Al0.0625Ga0.9375As0.4375Sb0.5625/AlxGa1−xSb (x = 0.25) on InP0.75Sb0.25(001) was studied in ML-HSE06 with spin–orbit coupling (remark: this method failed a lab check), where its conduction-band edge of Al0.25Ga0.75Sb above that of Al0.0625Ga0.9375As0.4375Sb0.5625 equals 0.6 eV. ScCu2Ga/diamond(111) was studied in ML-r²SCAN with HSE06 band edges (remark: this method failed a lab check), where its Schottky barrier height for electrons equals 4.1 eV. amorphous La38Sc37S25 oxynitride with 30% N was studied in ML-r²SCAN (remark: a learned potential made the glass), where its predicted bandgap energy with band tails included equals 2.9 eV. Y5Fe9Ni3Te2Pd2 (Cmce) was studied in ML-r²SCAN, where its predicted energy gap equals 0.0 eV.